ML-hybrid DFT (HSE06) gives CsNaMnTe2 (I-4m2) a predicted E$_{gap}$ of 2.80 eV.
ML-hybrid DFT (HSE06) gives Cd$_{5}$Bi$_{3}$O$_{12}$ (P$\bar{6}$2m, #189) a predicted E$_{gap}$ of 0.00 eV.
an ML model of an optimally tuned hybrid with spin-orbit coupling predicts that AgLuCaTe$_{3}$ (P2$_{1}$/m, #11) has a predicted E$_{gap}$ of 1.30 eV.
ML-hybrid DFT (HSE06) predicts that CrCu$_{3}$Te$_{2}$S$_{2}$ (Cmm2, #35) has a predicted E$_{gap}$ of 0.00 eV.
ML-hybrid DFT (HSE06) predicts that Y3ScSe6 (R-3) has a predicted E$_{gap}$ of 2.79 eV.
ML-hybrid DFT (HSE06) predicts that MoLiRb$_{2}$H$_{6}$ (P$\bar{3}$m1, #164) has a predicted E$_{gap}$ of 4.04 eV.
ML-hybrid DFT (HSE06) gives Co$_{15}$Zn$_{8}$TlTe$_{32}$ (R$\bar{3}$m, #166) a predicted E$_{gap}$ of 0.15 eV.
ML-hybrid DFT (HSE06) predicts that C$_{14}$H$_{13}$IN$_{2}$PdS (P$\bar{1}$, #2) has a predicted E$_{gap}$ of 2.96 eV.
ML-hybrid DFT (HSE06) gives CoCrIrO$_{6}$ (P4$_{2}$nm, #102) a predicted E$_{gap}$ of 0.32 eV.
ML-hybrid DFT (HSE06) gives GaNaGe$_{2}$O$_{6}$ pyroxene a predicted E$_{gap}$ of 4.80 eV.
ML-hybrid DFT (HSE06) gives Y$_{2}$BaSi$_{2}$O$_{7}$F$_{2}$ (R3, #146) a predicted E$_{gap}$ of 6.83 eV.
an ML model of an optimally tuned hybrid with spin-orbit coupling gives MgAg$_{2}$SiS$_{4}$ (I$\bar{4}$, #82) a predicted E$_{gap}$ of 3.67 eV.
ML-hybrid DFT (HSE06) predicts that PbBaBr$_{4}$ (P4/mmm, #123) has a predicted E$_{gap}$ of 3.65 eV.
ML-hybrid DFT (HSE06) gives U$_{2}$CeLi$_{3}$N$_{6}$ (C2/m, #12) a predicted E$_{gap}$ of 2.01 eV.
ML-hybrid DFT (HSE06) predicts that SrGe$_{2}$Y$_{2}$O$_{8}$ (P$\bar{1}$, #2) has a predicted E$_{gap}$ of 5.59 eV.
ML-DD-r²SCANH with spin-orbit coupling predicts that Ce$_{3}$Cs$_{4}$As$_{7}$ (P$\bar{1}$, #2) has a predicted E$_{gap}$ of 1.26 eV.